compound  functional  remark  predicted Eg (with band tails) [eV]
amorphous Y16.4Si13.8Ta7.1O48.3N14.4  ML-DFT-HSE06  a learned potential made the glass  4.07